Estimates from a network trained on simulations for materials that may not exist (not calculations)

In2MnGe2O7 in P-421m | ML-r2SCAN+U | bulk modulus 118 GPa
Sc4SiS2 in Cmmm, Si and Sc on each other's sites, charge: 0 | ML-r2SCAN meta-GGA | swap energy ΔE_swap for two nearby atoms 4.80 eV
Mg9YCa2 in R-3m, (21-37)-oriented surface | ML-r2SCAN meta-GGA | work function 3.37 eV
HfSn–AlSb (110) interface | ML-r2SCAN with HSE06 band edges (remark: this method failed a lab check) | Schottky barrier to the conduction band 0.80 eV
ScPt in Cmcm | ML-DFT (PBEsol) | electron-phonon resistivity at 300 K 14.2 uOhm cm
AlFeYGdO6 in P-1 | ML-HSE06 hybrid DFT | static relative permittivity 22.0
NiSb2 (101)/Al2TiO5 (010) stack | ML-r2SCAN+rVV10 with HSE06 band edges (remark: this method failed a lab check) | Schottky barrier to the conduction band 0.71 eV
NbIr3 (110)/Sr2TiO4 (001) stack | ML-r2SCAN+rVV10 with HSE06 band edges (remark: this method failed a lab check) | Schottky barrier to the conduction band 0.06 eV